Estimates, from a fitted model

# ML-estimated band gap E_g [electron-volts]; ML-estimated Debye temperature Θ_D [K]
Zn0.9Fe0.1Se | 2.50, 260
As8S7.35Co0.75 | 1.90, 200
AgBi0.5Sb0.5I4 | 1.69, 110
Cd2SiS4 | 3.09, 250
Sr2Ce2Cr2SiO10 | 2.45, 470
Sr3Ge3H2O10 | 4.96, 390
TbKTe4 | 0.92, 180
Ga0.97Co0.03N | 3.01, 610
MnS0.01Te1.99 | 0.82, 210
AlY3S6 | 3.09, 330
BaAg2SiSe1.6Te2.4 | 1.47, 160
CrP2H5O9 | 3.75, 480
Ti0.25Mg0.75N | 2.72, 670
Fe0.08As2Ru0.92 | 0.68, 460
Rb0.05K0.95P4O6Cl | 5.42, 290
Cs0.1K0.9CeSe2 (R-3m) | 2.32, 200